Rough figures, taken from calculations and perturbed at random

According to approximate HSE06 hybrid DFT, a F–F defect pair (F_N–F_N) in gallium(III) nitride has a binding energy E_b (F_N[0] + F_N[2+] → (F_N–F_N)[2+], isolated defects minus complex) of 1.38 eV.

At the approximate HSE06 hybrid DFT level, a S–Be defect pair (S_C–Be_Si) in 4H-silicon carbide (space group P6₃mc) shows a binding energy E_b (Be_Si[1-] + S_C[2+] → (Be_Si–S_C)[1+], isolated defects minus complex) of 2.04 eV.

According to approximate HSE06 hybrid DFT, a Zr–Sn defect pair (Zr_Ga–Sn_Ga) in monoclinic gallia has a binding energy E_b (neutral pair from neutral constituents, isolated defects minus complex) of -0.16 eV.

According to approximate HSE06 hybrid DFT, a Ga–Ga defect pair (Ga_Hf–Ga_Hf) in ordered Hf₀.₅Zr₀.₅O₂ (space group Pc) (ordered mixed crystal) (remark: the host may rearrange around Ga_Hf–Ga_Hf(0)) has a binding energy E_b (Ga_Hf[0] + Ga_Hf[0] → (Ga_Hf–Ga_Hf)[0], isolated defects minus complex) of 1.48 eV.

At the approximate HSE06 hybrid DFT level, a Se–Se defect pair (Se_As–Se_As) in gallium(III) arsenide shows a binding energy E_b (Se_As[1+] + Se_As[1+] → (Se_As–Se_As)[2+], isolated defects minus complex) of -0.52 eV.

At the approximate HSE06 hybrid DFT level, a Zr–Ge defect pair (Zr_Al–Ge_Al) in α-aluminium oxide (remark: some electrons of Ge_Al–Zr_Al(-3) may be the host's own) shows a binding energy E_b (Ge_Al[2-] + Zr_Al[1-] → (Ge_Al–Zr_Al)[3-], isolated defects minus complex) of 1.32 eV.